These calculated values have been blurred a little, so none is exact

Formula & Space group & System & Functional & Remark & Result \\
\hline
titanium disilicide (TiSi₂) & No. 70 & vacancy-assisted diffusion of substitutional germanium on silicon sites, C54 & approximate r2SCAN & - & migration barrier (along [3 -1 0]) 0.99 eV \\
gallium nitride (GaN) & - & diffusion of interstitial boron, q = +3 & approximate HSE06 & - & migration barrier (within the (0 0 1) plane) 1.24 eV \\
zinc telluride (ZnTe) & - & diffusion of interstitial vanadium, q = +2, unpaired electrons: 3 & approximate r2SCAN & The search reached its limit of time before it had tried every likely hop, so a lower path is likelier than usual & migration barrier (in all three dimensions) 1.69 eV \\
boron nitride (BN) & No. 194 & diffusion of interstitial tantalum, hexagonal, q = +2, unpaired electrons: 3 & approximate HSE06 & - & migration barrier (within the (0 0 1) plane) 1.02 eV \\
calcium fluoride (CaF₂) & No. 225 & diffusion of interstitial platinum, fluorite-type, q = +2 & approximate HSE06 & - & migration barrier (in all three dimensions) 2 eV \\
yttrium oxyfluoride (YOF) & No. 166 & diffusion of interstitial palladium, rhombohedral, q = 0 & approximate r2SCAN & - & migration barrier (within the (0 0 1) plane) 1.76 eV \\
aluminum arsenide (AlAs) & - & vacancy-assisted diffusion of substitutional silicon on aluminum sites, q = -2 & approximate r2SCAN & - & migration barrier (in all three dimensions) 2.21 eV \\
magnesium oxide (MgO) & - & diffusion of interstitial lithium, q = +1 & approximate r2SCAN & - & migration barrier (in all three dimensions) 1.46 eV \\
nickel disilicide (NiSi₂) & No. 225 & diffusion of interstitial boron, fluorite-type & approximate r2SCAN & - & migration barrier (at least along [1 0 0]) 0.3 eV \\
GeSi & No. 216 & diffusion of interstitial tin, ordered zinc-blende, q = 0 & approximate HSE06 & - & migration barrier (in all three dimensions) 1.62 eV \\
indium phosphide (InP) & - & diffusion of interstitial calcium, q = +2 & approximate HSE06 & - & migration barrier (in all three dimensions) 1.86 eV \\
strontium titanate (SrTiO₃) & No. 140 & diffusion of interstitial tin, tetragonal, q = +4 & approximate r2SCAN & - & migration barrier (in all three dimensions) 2.05 eV \\
silver (Ag) & - & vacancy-assisted diffusion of substitutional vanadium on silver sites & approximate r2SCAN & - & migration barrier (in all three dimensions) 0.78 eV \\
lanthanum aluminate (LaAlO₃) & No. 167 & diffusion of interstitial gold, rhombohedral, q = -1 & approximate r2SCAN & - & migration barrier (within the (1 -1 2) plane) 0.31 eV \\
indium oxide (In₂O₃) & No. 206 & diffusion of interstitial carbon, bixbyite, q = +4 & approximate HSE06 & - & migration barrier (in all three dimensions) 1.6 eV \\
yttrium fluoride (YF₃) & No. 62 & diffusion of interstitial aluminum, orthorhombic, q = +1 & approximate r2SCAN & - & migration barrier (along [0 1 0]) 0.97 eV \\
YAG (Y₃Al₅O₁₂) & No. 230 & diffusion of interstitial gallium, garnet, q = +3 & approximate r2SCAN & - & migration barrier (in all three dimensions) 1.06 eV \\
WSe2 & P63/mmc & F migration by the interstitial mechanism, bulk 2H, charge -1 & approximate HSE06 & r2SCAN's barrier changed by -0.10 eV from the smaller supercell to the larger, so it may not be converged in the cell's size & migration barrier (within the (0 0 1) plane) 1.96 eV \\
gallium antimonide (GaSb) & - & diffusion of interstitial helium, q = 0 & approximate HSE06 & - & migration barrier (in all three dimensions) 0.38 eV \\
cobalt (Co) & No. 194 & vacancy-assisted diffusion of substitutional tin on cobalt sites, hcp & approximate r2SCAN & - & migration barrier (in all three dimensions) 0.63 eV \\
gallium phosphide (GaP) & - & diffusion of interstitial carbon, q = 0 & approximate r2SCAN & - & migration barrier (in all three dimensions) 0.83 eV \\
LiTaO3 & R3c & Ru migration by the interstitial mechanism, rhombohedral, charge +4, unpaired electrons: 2 & approximate r2SCAN & In r2SCAN the search met a form with two or more host atoms on other elements' sites, 1.9 eV under the path's top & migration barrier (in all three dimensions) 2.54 eV \\
scandium oxide (Sc₂O₃) & No. 206 & diffusion of interstitial platinum, bixbyite, q = +2 & approximate r2SCAN & - & migration barrier (in all three dimensions) 1.59 eV \\
IGZO (InGaZnO₄) & No. 10 & diffusion of interstitial silicon, ordered crystalline, q = +4 & approximate r2SCAN & In r2SCAN a form with the displaced host atom further from the guest, or the host further rearranged, lies up to 0.4 eV below the lowest compact form & migration barrier (along [0 1 0]) 2 eV \\
zirconium nitride (ZrN) & No. 225 & diffusion of interstitial oxygen, rock-salt & approximate r2SCAN & - & migration barrier (in all three dimensions) 2.49 eV \\
carbon (C) & No. 227 & diffusion of interstitial vanadium, diamond-cubic, q = 0, unpaired electrons: 1 & approximate r2SCAN & - & migration barrier (in all three dimensions) 2.23 eV \\
boron arsenide (BAs) & No. 216 & vacancy-assisted diffusion of substitutional gallium on boron sites, zinc-blende, q = -3 & approximate r2SCAN & The r2SCAN search in 216 sites also met a path whose top is at only about 3.4 eV & migration barrier (in all three dimensions) 4.44 eV \\
alumina (Al₂O₃) & No. 167 & diffusion of interstitial helium, corundum, q = 0 & approximate r2SCAN & - & migration barrier (in all three dimensions) 2.55 eV \\
Si3N4 & P63/m & As migration by the interstitial mechanism, β-phase, charge +1 & approximate r2SCAN & - & migration barrier (along [0 0 1]) 0.11 eV \\
cadmium telluride (CdTe) & - & diffusion of interstitial hafnium, q = +4 & approximate r2SCAN & - & migration barrier (in all three dimensions) 1.48 eV \\
aluminum nitride (AlN) & - & diffusion of interstitial hafnium, q = +2 & approximate r2SCAN & - & migration barrier (within the (0 0 1) plane) 2.46 eV \\
nickel monosilicide (NiSi) & No. 62 & vacancy-assisted diffusion of substitutional zinc on nickel sites, orthorhombic & approximate r2SCAN & - & migration barrier (along [0 1 0]) 2.72 eV \\